| compound | functional | remark | estimated E$_{Tauc}$ [eV] |
|---|---|---|---|
| a-Si$_{35.5}$Ca$_{5.8}$O$_{22.3}$N$_{36.4}$ | ML-r2SCAN with HSE06's shift | a learned potential made the glass; this method failed a lab check | 4.93 |